NiInBaSbO6 (space group I41md) | ML-r2SCAN | shear modulus μ 68 GPa
TeC4 (space group Pn-3m) | ML-r2SCAN | shear modulus μ 20.3 GPa
Zn5Ag (space group P-62m) | ML-PBEsol | shear modulus μ 52 GPa
CuZr2Ge3As4 (space group Amm2) | ML-r2SCAN | shear modulus μ 66 GPa
NiTeO3 (space group R-3) | ML-r²SCAN+rVV10 | shear modulus μ 25.9 GPa
SbSi31O64 (space group C2) | ML-r2SCAN | shear modulus μ 38.6 GPa
CoCuGeS4 (space group Imma) | ML-r²SCAN+rVV10 | shear modulus μ 61 GPa
RhCo2V (space group I-4m2) | ML-r2SCAN | shear modulus μ 101 GPa
SnPd2As (space group P21/c) | ML-r2SCAN | shear modulus μ 32.9 GPa
Br2Cl2F (space group P-6m2) | ML-r2SCAN | shear modulus μ 4.70 GPa
In3ScMgSr3Ba8 (space group P4mm) | ML-r2SCAN | shear modulus μ 9.9 GPa
Cu2SrSiSeS3 (space group P1) | ML-r2SCAN | shear modulus μ 18.5 GPa
Ni5ZnAl4 (space group P4/mmm) | ML-r2SCAN | shear modulus μ 72 GPa
NiCu6Ca2Ba4O15 (space group Cmmm) | ML-r2SCAN | shear modulus μ 56 GPa
Ge4TaN7 (space group F-43m) | ML-r2SCAN | shear modulus μ 104 GPa
Ag2InBO4 (space group P-1) | ML-r2SCAN | shear modulus μ 31.0 GPa
Sn6Ta6La (space group P6/mmm) | ML-r2SCAN | shear modulus μ 87 GPa
AcO2 (space group C2/c) | ML-r2SCAN | shear modulus μ 45.3 GPa
CuIrRh6 (space group P4/mmm) | ML-r2SCAN | shear modulus μ 139 GPa
IrCoCa2N2 (space group Pmmm) | ML-r²SCAN+D4 | shear modulus μ 59 GPa
Ga2Co3Ge (space group P-6m2) | ML-r2SCAN | shear modulus μ 82 GPa
BiRuAs (space group P21/c) | ML-r2SCAN | shear modulus μ 62 GPa
Y2SrTe4 (space group C2/c) | ML-r²SCAN+rVV10 | shear modulus μ 20.8 GPa
Y2PtTe2 (space group Pnma) | ML-r²SCAN+rVV10 | shear modulus μ 27.2 GPa
Sc3SnC2NHF (space group R3m) | ML-r2SCAN | shear modulus μ 72 GPa
Ni4Al3Ge (space group Im-3m) | ML-r2SCAN | shear modulus μ 63 GPa
NdRhAl2 (space group Cmcm) | ML-r²SCAN+rVV10 | shear modulus μ 41.0 GPa
La4AsIn3 (space group P-3) | ML-r²SCAN+rVV10 | shear modulus μ 22.7 GPa
AuRhLa (space group P-62m) | ML-r2SCAN | shear modulus μ 28.3 GPa
CdYKTe3 (space group Cmcm) | ML-r2SCAN | shear modulus μ 11.6 GPa
Pd2CuSeAl2 (space group P-3m1) | ML-r2SCAN | shear modulus μ 24.3 GPa
PtSn2La2 (space group C2/c) | ML-r2SCAN | shear modulus μ 29.7 GPa